Estimates, from a fitted model

# ML-estimated room-temperature thermal conductivity [W/(m K)]; ML-estimated hardness [GPa]; ML-estimated volume per atom V₀ [Å³/atom]; ML-estimated polycrystalline bulk modulus [GPa]; ML-estimated T_m [kelvins]
CsTl0.8232In0.0168Cl3, 0.479 0.80 33 15.8 681
Cs2CuP, 0.94 1.13 33 19.2 906
Co3Cu0.1B0.9, 15.0 10.6 9.7 232 1459
KO2Y, 6.6 4.02 15.9 85 2234
Mg0.8Ca0.2SiN2Yb0.02O0.03, 8.8 15.3 11.1 167 2018
Cr4HgS8Zn, 2.53 4.22 18.5 95 1548
Cu6Eu2Pt5, 47.5 4.82 16.3 134 1578
Cu0.405Cs0.045Ag0.5InTe2, 1.25 1.49 32 36.1 998
La3.73Nd0.27Zr3O12, 2.02 9.5 14.2 158 2483
Cu3VS1.12Se2.88, 2.69 3.14 21 42.1 1233
Lu1.95Ho0.05O3, 8.3 11.5 14.1 156 2680
Mn5In2Sb2O10, 2.99 5.7 13.0 111 1573
TlAg9S5, 0.219 0.53 20 54 992
BaNd2Se4, 1.19 2.43 29 54 1804
MgSe3, 1.57 1.74 24 33.1 880
TaCr2Se4, 1.47 3.22 19.6 66 1400
SrBi, 6.3 1.13 38 32.7 1368
In2MgTe4, 1.36 1.56 34 26.2 1057
La0.01Yb0.99VS4, 1.78 3.07 21 56 1363
Ba3Al2P4, 1.52 4.07 28 46.0 1704
B3Ca4ErSe10, 1.03 2.73 24 39.8 1219
FPPbSe3Sr, 0.61 1.58 25 33.4 1021
K0.66Rb0.34Cl, 2.75 0.110 33 17.5 945
Br3Eu, 1.14 0.89 30 23.8 879